1. CdCsErTe3 in Cmcm, No. 63, Zr atom occupying an Er lattice site (ZrEr): ML-r2SCAN+rVV10 with HSE06 band edges (remark: further charges may be stable; 4f levels left out) transition level ε(0/-1) measured from the VBM 1.97 eV
2. BaC2Ga2 in I4/mcm, No. 140, Hf atom occupying a Ba lattice site (HfBa): ML-r2SCAN with HSE06 band edges (remark: further charges may be stable) transition level ε(0/-1) measured from the VBM 0.90 eV